A fitted model's guesses.

Si0.93Sc0.07Ox glass by ML-HSE06 hybrid DFT (remark: a learned potential made the glass) → predicted E_g (with band tails) 6.24 eV
Ba-Sm-Sc-Pt compound Ba4Sm3ScPt4 (P4/nmm), (0 0 1) facet by ML-r²SCAN+rVV10 → surface energy 0.28 J/m2
InYAs2 (P-4m2), (110) surface by an ML model of the study of adsorption in HSE06 (starting from r²SCAN's structures) → HSE06 ΔE_ads(S) -0.73 eV
Si0.59B0.33Al0.04Mg0.04Ox glass by ML-r²SCAN with HSE06's shift (remark: a learned potential made the glass; this method failed a lab check) → predicted Tauc gap 7.76 eV
silver scandium oxide AgScO2 (R-3m) by ML-r2SCAN meta-GGA → κ_L (avg., isotopically pure, 300 K, r2SCAN-BTE) 22.8 W/m·K
V on top of a-HfSiO4 by ML-r2SCAN meta-GGA (remark: a learned potential made the glass) → work per unit area to separate the interface without relaxation 2.49 J/m2
Ba3Gd2O5(O2) (C2/m) by ML-HSE06 hybrid DFT → predicted band gap 4.14 eV
K2Au3Br (P-3m1), (11-24) surface by ML-r²SCAN+rVV10 → surface energy 0.47 J/m2
Se0.81C0.11Sb0.04Te0.04 glass by ML-r²SCAN+rVV10 (remark: a learned potential made the glass) → Young's modulus E 13.4 GPa
GdCo3O6 (P-1) by ML-r2SCAN meta-GGA → formation energy -1.86 eV per atom
Hf3Mg8In4Pt15 (P4/mmm) by ML-r2SCAN meta-GGA → predicted band gap 0.00 eV
PbZrO3/KTaO3 heterojunction, (001) orientation, at the in-plane lattice constant of PbZr0.5Hf0.5O3 by an ML model of a dielectric-dependent hybrid + SOC (remark: this method failed a lab check) → E_c(KTaO3) - E_c(PbZrO3) -0.71 eV
Ti4Nb5SiNi2B3 (Pmmm) by ML-r2SCAN meta-GGA → shear modulus G 113 GPa
Sc2S3 (C2/m), F on S's site by ML-r²SCAN with HSE06 band edges (remark: further charges may be stable) → transition level ε(+/0) measured from the VBM 1.91 eV
barium vanadium oxide Ba2VO4 (I4/mmm) by ML-PBEsol+U (remark: without LO-TO splitting) → top zone-centre optical mode 522 cm⁻¹
Tl(0001)–single-layer MoSe2 interface by ML-r²SCAN+rVV10 with HSE06 band edges (remark: this method failed a lab check) → n-type Schottky barrier height 0.36 eV